Surrogate-model predictions

P42/nmc HgI2(001) on C2/m HgCdO2(010) / ML-predicted r2SCAN+rVV10 / work of separation 0.3 J/m2
P6$_3$/mmc Tc (0001)/P6/mmm NbAu$_2$ (10$\bar{1}$0) / ML-predicted r2SCAN+rVV10 / work of separation 5.2 J/m2
Fm$\bar{3}$m Pd (110)/P4/nmm ZrSiS (001) / ML-predicted r2SCAN+rVV10 / work of separation 1.9 J/m2
Fd-3m HfW2(111) on R-3c Al2O3(0001) / ML-predicted r2SCAN+rVV10 (remark: this method failed a lab check: work of separation) / work of separation 2.6 J/m2
Pnma BaSi$_2$O$_5$ (100)/Fm$\bar{3}$m Li$_3$Sb (111) / ML-predicted r2SCAN+rVV10 / work of separation 0.9 J/m2
R32 Ni$_3$S$_2$ (10$\bar{1}$1)/P4/nmm BiOF (001) / ML-predicted r2SCAN+rVV10 (remark: this method failed a lab check: work of separation) / work of separation 0.5 J/m2
Fm$\bar{3}$m Rh$_2$P (100)/Pm$\bar{3}$n Nb$_3$Sn (110) / ML-predicted r2SCAN+rVV10 / work of separation 5.6 J/m2
Pnma SrZnO$_2$ (001)/Fm$\bar{3}$m CdF$_2$ (111) / ML-predicted r2SCAN+rVV10 / work of separation 1.8 J/m2